Formula & Space group & Case & Method & Remark & Result \\
\hline
Er$_{5}$Ga$_{3}$ contact on SiGe(110) & - & - & ML-r2SCAN with HSE06 band edges & this method failed a lab check; 4f levels left out & Schottky barrier to the conduction band 0.54 eV \\
Na2ZrSe2S & P2221 & - & ML-HSE06 & - & predicted E$_{g}$ 2.00 eV \\
HPN$_{2}$ & I-4 & - & ML-r²SCAN & - & clamped-ion dielectric permittivity ε(∞) 3.58 \\
In$_{8}$Pd$_{4}$AuO$_{2}$ & R-3 & - & ML-r²SCAN & - & ΔE$_{f}$ -0.64 eV per atom \\
Rb$_{2}$Ga$_{2}$B$_{2}$P$_{4}$O$_{16}$(OH)$_{2}$ & P-1 & - & ML-r²SCAN & - & modulus of elasticity in shear 38.2 GPa \\
Ag$_{2}$SnTe$_{3}$ & Cmc2$_{1}$ & - & ML-r2SCAN+rVV10 & - & predicted E$_{g}$ 0.15 eV \\
KSc$_{6}$Tl$_{2}$S$_{13}$ & P4$_{2}$/n & - & ML-r2SCAN+rVV10 & without LO-TO splitting & ω$_{max}$(Γ) 387 1/cm \\
tetragonal Mn$_{2}$Au(001) contact to cubic CdSe(100) & - & - & ML-r2SCAN+rVV10 with HSE06 band edges & this method failed a lab check & Schottky barrier to the conduction band 0.23 eV \\
RuXeF$_{7}$ & P2$_{1}$/c & - & ML-r2SCAN+rVV10 & - & predicted E$_{g}$ 1.96 eV \\
LiCuO & I4/mmm & - & ML-r²SCAN & without LO-TO splitting & ω$_{max}$(Γ) 644 1/cm \\
melt-quenched amorphous Te-Ge-Si (27 at.% Ge and 11 at.% Si, balance Te) & - & - & ML-r2SCAN with HSE06's shift & a learned potential made the glass; this method failed a lab check & predicted band gap energy by the Tauc method 0.61 eV \\
Im-3m Nb(100) on P2/c InNbO4(110) & - & - & ML-r2SCAN+rVV10 & this method failed a lab check & work of separation 2.79 J/m2 \\
In15B2As15S62F2 & P1 & - & ML-r2SCAN+rVV10 & - & hole effective mass m$_{h}$* 5.3 m0 \\
cubic GaSb(110)/rock-salt LiF(100) & - & - & ML-r2SCAN+rVV10 & this method failed a lab check & work of separation 0.18 J/m2 \\
In5As3Se3 & Pmm2 & at 300 K & ML-r2SCAN+rVV10 & - & lattice thermal conductivity without isotope scattering 3.4 W m-1 K-1 \\
MgSiP$_{2}$(001) & P4$_{1}$2$_{1}$2 & - & ML-r²SCAN & - & surface energy σ 0.85 J/m2 \\